ML estimates for possibly hypothetical materials (not first-principles results):

At the ML-r2SCAN with hybrid band edges level, amorphous Hf0.9Si0.1O1.45N0.36 on 4H-SiC (remark: a learned potential made the glass; this method failed a lab check) shows a conduction band discontinuity (insulator relative to the semiconductor) of 0.59 eV.
At the ML-r2SCAN with hybrid band edges level, a Zn₀.₇Hf₀.₃O₁.₁₁N₀.₁₂/monolayer MoS₂ gate stack (remark: a learned potential made the glass; this method failed a lab check) shows a conduction band discontinuity (insulator relative to the semiconductor) of 1.39 eV.
According to ML-r2SCAN with hybrid band edges, a Si₀.₆Ga₀.₄O₁.₇/GaN gate stack (remark: a learned potential made the glass; this method failed a lab check) has a conduction band discontinuity (insulator relative to the semiconductor) of 2.34 eV.
At the ML-r2SCAN with hybrid band edges level, a HfO₂/monolayer WSe₂ gate stack (remark: a learned potential made the glass; this method failed a lab check) shows a conduction band discontinuity (insulator relative to the semiconductor) of 1.53 eV.
At the ML-r2SCAN with hybrid band edges level, amorphous Ti0.7Sn0.3O2 on Si (remark: a learned potential made the glass; this method failed a lab check) shows a conduction band discontinuity (insulator relative to the semiconductor) of 0.16 eV.
According to ML-r2SCAN with hybrid band edges, amorphous Fe1O0.6N0.6 on Ga2AsP (remark: a learned potential made the glass; this method failed a lab check) has a conduction band discontinuity (insulator relative to the semiconductor) of 0.39 eV.
At the ML-r2SCAN with hybrid band edges level, a Ti₀.₇La₀.₃O₁.₈₅/monolayer MoS₂ gate stack (remark: a learned potential made the glass; this method failed a lab check) shows a conduction band discontinuity (insulator relative to the semiconductor) of 1.63 eV.
At the ML-r2SCAN with hybrid band edges level, a Ga₀.₇Nb₀.₃O₁.₈/GaN gate stack (remark: a learned potential made the glass; this method failed a lab check) shows a conduction band discontinuity (insulator relative to the semiconductor) of 1.16 eV.
According to ML-r2SCAN with hybrid band edges, an Al₀.₉Si₀.₁N₁.₀₃/InAlAs₂ gate stack (remark: a learned potential made the glass; this method failed a lab check) has a conduction band discontinuity (insulator relative to the semiconductor) of 1.12 eV.
According to ML-r2SCAN with hybrid band edges, a Tm₀.₇Al₀.₃O₁.₂₉N₀.₁₄/monolayer WSe₂ gate stack (remark: a learned potential made the glass; this method failed a lab check; 4f levels left out) has a conduction band discontinuity (insulator relative to the semiconductor) of 2.42 eV.
According to ML-r2SCAN with hybrid band edges, amorphous Al0.9Ti0.1O1.55 on 3C-SiC (remark: a learned potential made the glass; this method failed a lab check) has a conduction band discontinuity (insulator relative to the semiconductor) of 2.04 eV.
At the ML-r2SCAN with hybrid band edges level, a Sr₀.₇Al₀.₃O₀.₈₄N₀.₂₁/monolayer MoS₂ gate stack (remark: a learned potential made the glass; this method failed a lab check) shows a conduction band discontinuity (insulator relative to the semiconductor) of 2.34 eV.
According to ML-r2SCAN with hybrid band edges, an Y₀.₆Al₀.₄O₁.₅/monolayer MoTe₂ gate stack (remark: a learned potential made the glass; this method failed a lab check) has a conduction band discontinuity (insulator relative to the semiconductor) of 2.56 eV.
At the ML-r2SCAN with hybrid band edges level, a Hf₀.₇Sm₀.₃O₁.₈₅/GaN gate stack (remark: a learned potential made the glass; this method failed a lab check; 4f levels left out) shows a conduction band discontinuity (insulator relative to the semiconductor) of 1.76 eV.
At the ML-r2SCAN with hybrid band edges level, a Si₀.₂Hf₀.₈O₂/Si gate stack (remark: a learned potential made the glass; this method failed a lab check) shows a conduction band discontinuity (insulator relative to the semiconductor) of 1.68 eV.
According to ML-r2SCAN with hybrid band edges, amorphous Y0.7Ga0.3O1.5 on Ga2AsP (remark: a learned potential made the glass; this method failed a lab check) has a conduction band discontinuity (insulator relative to the semiconductor) of 1.02 eV.
At the ML-r2SCAN with hybrid band edges level, a Sm₀.₆Hf₀.₄O₁.₇/GaN gate stack (remark: a learned potential made the glass; this method failed a lab check; 4f levels left out) shows a conduction band discontinuity (insulator relative to the semiconductor) of 1.59 eV.
According to ML-r2SCAN with hybrid band edges, a Sc₀.₈Tm₀.₂O₁.₀₉N₀.₂₇/monolayer MoS₂ gate stack (remark: a learned potential made the glass; this method failed a lab check; 4f levels left out) has a conduction band discontinuity (insulator relative to the semiconductor) of 2.63 eV.
At the ML-r2SCAN with hybrid band edges level, amorphous Rh0.6Si0.4O1.7 on 4H-SiC (remark: a learned potential made the glass; this method failed a lab check) shows a conduction band discontinuity (insulator relative to the semiconductor) of 0.54 eV.
According to ML-r2SCAN with hybrid band edges, amorphous Hf0.5Si0.5S1.45In0.36 on GaN (remark: a learned potential made the glass; this method failed a lab check) has a conduction band discontinuity (insulator relative to the semiconductor) of 1.20 eV.
At the ML-r2SCAN with hybrid band edges level, a NbTaS₅/InP gate stack (remark: a learned potential made the glass; this method failed a lab check) shows a conduction band discontinuity (insulator relative to the semiconductor) of 1.28 eV.
According to ML-r2SCAN with hybrid band edges, an AlBN₂/monolayer MoS₂ gate stack (remark: a learned potential made the glass; this method failed a lab check) has a conduction band discontinuity (insulator relative to the semiconductor) of 1.82 eV.
At the ML-r2SCAN with hybrid band edges level, an AlScO₃/InP gate stack (remark: a learned potential made the glass; this method failed a lab check) shows a conduction band discontinuity (insulator relative to the semiconductor) of 2.85 eV.
At the ML-r2SCAN with hybrid band edges level, a Mg₀.₈Si₀.₂O₁.₂/GaAs gate stack (remark: a learned potential made the glass; this method failed a lab check) shows a conduction band discontinuity (insulator relative to the semiconductor) of 2.08 eV.
At the ML-r2SCAN with hybrid band edges level, an Er₀.₇Y₀.₃O₀.₉₁N₀.₃₉/4H-SiC gate stack (remark: a learned potential made the glass; this method failed a lab check; 4f levels left out) shows a conduction band discontinuity (insulator relative to the semiconductor) of -0.32 eV.
According to ML-r2SCAN with hybrid band edges, a Sm₂O₃/GaAs gate stack (remark: a learned potential made the glass; this method failed a lab check; 4f levels left out) has a conduction band discontinuity (insulator relative to the semiconductor) of 1.56 eV.
At the ML-r2SCAN with hybrid band edges level, a Nb₀.₉Dy₀.₁O₁.₇₅N₀.₄₄/4H-SiC gate stack (remark: a learned potential made the glass; this method failed a lab check; 4f levels left out) shows a conduction band discontinuity (insulator relative to the semiconductor) of -0.64 eV.
According to ML-r2SCAN with hybrid band edges, a Be₀.₅Zr₀.₅O₀.₉₁N₀.₃₉/GaN gate stack (remark: a learned potential made the glass; this method failed a lab check) has a conduction band discontinuity (insulator relative to the semiconductor) of 1.03 eV.
At the ML-r2SCAN with hybrid band edges level, an Al₀.₆Ga₀.₄O₁.₅/AlGaAs₂ gate stack (remark: a learned potential made the glass; this method failed a lab check) shows a conduction band discontinuity (insulator relative to the semiconductor) of 0.26 eV.
At the ML-r2SCAN with hybrid band edges level, a Ti₀.₆Zn₀.₄O₁.₆/SiGe gate stack (remark: a learned potential made the glass; this method failed a lab check) shows a conduction band discontinuity (insulator relative to the semiconductor) of 0.84 eV.
At the ML-r2SCAN with hybrid band edges level, amorphous Sc0.5Ti0.5O1.5N0.17 on 4H-SiC (remark: a learned potential made the glass; this method failed a lab check) shows a conduction band discontinuity (insulator relative to the semiconductor) of -0.39 eV.
At the ML-r2SCAN with hybrid band edges level, amorphous La0.6Ga0.4O1.5 on GaN (remark: a learned potential made the glass; this method failed a lab check) shows a conduction band discontinuity (insulator relative to the semiconductor) of 1.44 eV.